Estimates for ideal, clean interfaces

According to ML-estimated r2SCAN+rVV10, L12 VRh₃ (100) on orthorhombic CuSe₂ (101) has a work of separation (WoS) of 3.96 J/m2. According to ML-estimated r2SCAN+rVV10, orthorhombic PtO₂ (010) on rhombohedral CsICl₂ (101̄1) has a work of separation (WoS) of 0.99 J/m2. According to ML-estimated r2SCAN+rVV10, orthorhombic Cu₃Ge (001) on Mn5Si3-type Ti₅Si₃ (101̄0) has a work of separation (WoS) of 3.63 J/m2. According to ML-estimated r2SCAN+rVV10, MgCu2-type ScNi₂ (110) on scheelite-type CaWO₄ (112) (remark: this method failed a lab check: work of separation) has a work of separation (WoS) of 1.37 J/m2. According to ML-estimated r2SCAN+rVV10, rhombohedral B₁₃C₂ (011̄5) on 3C-Ag (100) has a work of separation (WoS) of 2.05 J/m2. At the ML-estimated r2SCAN+rVV10 level, Pnma GdGaO3(001) on Pmc21 AlGaN2(100) [wurtzite (11-20)] shows a work of separation (WoS) of 2.59 J/m2. According to ML-estimated r2SCAN+rVV10, B2 TbZn (110) on monoclinic MoTe₂ (001) has a work of separation (WoS) of 1.51 J/m2. At the ML-estimated r2SCAN+rVV10 level, Pm-3n Nb3Au(100) on Cmcm BaZnOS(010) (remark: this method failed a lab check: work of separation) shows a work of separation (WoS) of 1.22 J/m2. According to ML-estimated r2SCAN+rVV10, orthorhombic PrScO₃ (100) on trigonal Rb₂PtC₂ (101̄0) has a work of separation (WoS) of 0.32 J/m2. According to ML-estimated r2SCAN+rVV10, hexagonal TiB₂ (101̄1) on hexagonal LiPd (101̄1) has a work of separation (WoS) of 2.65 J/m2. According to ML-estimated r2SCAN+rVV10, Pm-3m Ti3AlN(110) on Immm V3B4(001) has a work of separation (WoS) of 5.45 J/m2. According to ML-estimated r2SCAN+rVV10, fcc Cu (110) on cubic HfPdSn (100) (remark: this method failed a lab check: work of separation) has a work of separation (WoS) of 2.82 J/m2. According to ML-estimated r2SCAN+rVV10, Fm-3m LiF(100) on C2/m PaOBr3(10-1) has a work of separation (WoS) of 0.15 J/m2. At the ML-estimated r2SCAN+rVV10 level, monoclinic NbTe₂ (201̄) on monoclinic Ni₅Ge₃ (110) shows a work of separation (WoS) of 1.33 J/m2. According to ML-estimated r2SCAN+rVV10, tetragonal TaP (001) on tetragonal TiGa₃ (101) has a work of separation (WoS) of 3.95 J/m2. At the ML-estimated r2SCAN+rVV10 level, rhombohedral KErTe₂ (0001) on hexagonal WSe₂ (0001) shows a work of separation (WoS) of 0.25 J/m2. At the ML-estimated r2SCAN+rVV10 level, tetragonal TiGa₃ (112) on tetragonal ZnSnAs₂ (100) (remark: this method failed a lab check: work of separation) shows a work of separation (WoS) of 1.42 J/m2. At the ML-estimated r2SCAN+rVV10 level, Fdd2 Au2O3(110) on Fd-3m Ge(110) shows a work of separation (WoS) of 3.72 J/m2. At the ML-estimated r2SCAN+rVV10 level, orthorhombic Ni₂Si (101) on tetragonal PdHg (110) shows a work of separation (WoS) of 2.9 J/m2. According to ML-estimated r2SCAN+rVV10, monoclinic SrBi₂O₄ (100) on cubic BaSnO₃ (100) has a work of separation (WoS) of 0.68 J/m2. At the ML-estimated r2SCAN+rVV10 level, cubic CdS (100) on ReO3-type ScF₃ (100) shows a work of separation (WoS) of 1.14 J/m2. At the ML-estimated r2SCAN+rVV10 level, R-3m Ti8C5(01-12) on Pm-3m LuPd(100) shows a work of separation (WoS) of 2.59 J/m2. At the ML-estimated r2SCAN+rVV10 level, rhombohedral MgCN₂ (011̄2) on trigonal SiO₂ (011̄1) shows a work of separation (WoS) of 0.84 J/m2. At the ML-estimated r2SCAN+rVV10 level, I4/mcm Ta2Si(112) on P21/m TiS3(001) (remark: this method failed a lab check: work of separation) shows a work of separation (WoS) of 3.34 J/m2. According to ML-estimated r2SCAN+rVV10, hexagonal TaSi₂ (0001) on cubic RbH (110) (remark: this method failed a lab check: work of separation) has a work of separation (WoS) of 1.14 J/m2. At the ML-estimated r2SCAN+rVV10 level, cubic TiC (100) on tetragonal Ta₂Si (101) shows a work of separation (WoS) of 3.55 J/m2. At the ML-estimated r2SCAN+rVV10 level, cubic LuMg (100) on cubic V₃Sn (100) shows a work of separation (WoS) of 3.2 J/m2. At the ML-estimated r2SCAN+rVV10 level, CsCl-type ErMg (100) on orthorhombic YF₃ (010) (remark: this method failed a lab check: work of separation) shows a work of separation (WoS) of 0.97 J/m2. At the ML-estimated r2SCAN+rVV10 level, Pnma TiSi(001) on P-3m1 CaO2H2(0001) (remark: this method failed a lab check: work of separation) shows a work of separation (WoS) of 0.8 J/m2. At the ML-estimated r2SCAN+rVV10 level, monoclinic Al₂O₃ (100) on C54 RuAl₂ (001) shows a work of separation (WoS) of 0.4 J/m2. According to ML-estimated r2SCAN+rVV10, hexagonal NbAu₂ (112̄0) on hexagonal Sc₅Ge₃ (0001) has a work of separation (WoS) of 3.03 J/m2. According to ML-estimated r2SCAN+rVV10, P-6m2 MoC(11-20) on P4/mmm Ca3BN3(110) (remark: this method failed a lab check: work of separation) has a work of separation (WoS) of 2 J/m2.